{"formula": "AlZnGeN3", "sg": "Pna21", "xc": "ML-r2SCAN", "modulus of rigidity (G) [GPa]": 114}
{"formula": "Pt2Ni4W2V", "sg": "Immm", "xc": "ML-r2SCAN", "remark": "without LO-TO splitting", "highest-frequency Γ mode without LO–TO splitting [1/cm]": 268}
{"formula": "Ti6IrMg", "sg": "Pm-3", "case": "(201) surface", "xc": "ML-LDA", "E_surf [J/m^2]": 2.17}
{"formula": "film of YAg(100) on ThS2(100)", "xc": "ML-r2SCAN+rVV10 with HSE06 band edges", "remark": "this method failed a lab check", "n-type SBH [eV]": -0.30}
{"formula": "K4CoO4", "sg": "P-1", "xc": "ML-r2SCAN+U", "mh [m₀]": 23.1}
{"formula": "InAgIrLa2", "sg": "P21/m", "xc": "ML-r2SCAN", "plasma energy ħω_p [eV]": 2.75}
{"formula": "monolayer GaTe on Pd(111)", "xc": "ML-r2SCAN+rVV10 with HSE06 band edges", "remark": "this method failed a lab check", "n-type SBH [eV]": 0.97}
{"formula": "Ta3Zn on a HfSiO4 substrate", "xc": "ML-r2SCAN", "remark": "a learned potential made the glass", "W_sep (unrelaxed) [J/m^2]": 1.40}
{"formula": "C21H14O2S", "sg": "P21", "case": "at 300 K", "xc": "ML-r2SCAN", "isotopically pure lattice thermal conductivity [W/m-K]": 1.38}
{"formula": "Sr(111)/Ca-ended CaZrO3(010) stack", "xc": "ML-r2SCAN+rVV10", "remark": "this method failed a lab check", "work of separation [J/m^2]": 0.86}
{"formula": "amorphous Te0.57Se0.26Ga0.12Si0.05", "xc": "an ML model of a learned potential", "dens. [g/cm³]": 5.07}
{"formula": "Sc4Ti4La3", "sg": "I-43m", "xc": "ML-PBEsol+SOC", "room-temperature resistivity [μΩ cm]": 217}
{"formula": "CuGa2O3(OH)", "sg": "P1", "xc": "ML-r2SCAN", "remark": "without LO-TO splitting", "highest-frequency Γ mode without LO–TO splitting [1/cm]": 2995}
{"formula": "ZnSe0.5Te0.5/Hg0.125Zn0.875S0.25Se0.75 on In0.1875Ga0.8125As(110)", "xc": "ML-HSE06+SOC", "remark": "this method failed a lab check", "hole barrier from ZnSe0.5Te0.5 into Hg0.125Zn0.875S0.25Se0.75 [eV]": 0.65}
{"formula": "amorphous Mo38Ti33Lu15Ga14", "xc": "ML-r2SCAN", "remark": "a learned potential made the glass; the modulus is about 15% above a fully relaxed glass's", "Young's modulus [GPa]": 100}
{"formula": "Ti2Sc3N5", "sg": "R-3m", "xc": "ML-r2SCAN", "ΔHf [eV per atom]": -2.09}